Estimates for ideal, clean interfaces

Task: estimate the ML-estimated r²SCAN+rVV10 result for KLaTe₂(101̄4) (R3̄m) covered by Bi(011̄2) (R3̄m) (remark: this method failed a lab check: work of separation).
Answer: work of separation W_sep 0.47 J m⁻²

Task: estimate the ML-estimated r²SCAN+rVV10 result for RbHoS₂(101̄4) (R3̄m) covered by TaN(112̄0) (P6̄m2) (remark: this method failed a lab check: work of separation).
Answer: work of separation W_sep 1.55 J m⁻²

Q: What does ML-estimated r²SCAN+rVV10 give for P42/n Zr3Ge(100) on I4/mmm NbGa3(001)?
A: The work of separation W_sep is 3.25 J m⁻².

Task: estimate the ML-estimated r²SCAN+rVV10 result for Be(0001) on SrO-ended SrTiO3(001) (cubic perovskite structure) (remark: this method failed a lab check: a work of adhesion's change between two substrates).
Answer: work of separation W_sep 1.04 J m⁻²